{"formula": "amorphous Co72Zr16B12", "xc": "ML-r2SCAN meta-GGA", "remark": "a learned potential made the glass", "formation energy [eV/atom]": -0.1}